# Surrogate-model predictions for known or invented materials (not calculations)

Calculations on a (1 2 0)-oriented Co2C surface (Pnnm) with ML-DFT-r2SCAN yield a specific surface energy of 2.1 J/m2.
With ML-r²SCAN with hybrid band edges, we obtain for an a-Ge0.9Ga0.1O1.95/gallium nitride stack (remark: a learned potential made the glass; this method failed a lab check) a conduction band offset (Ge0.9Ga0.1O1.95 relative to GaN) of 0.9 eV.
Calculations on CsNa2MnO4 (I-42m) with ML-r²SCAN+U yield a B0 of 45 GPa.
Calculations on Ba2Bi2O5 (P2_1/c) with ML-DFT-r2SCAN yield an electron effective mass of 0.6 m0.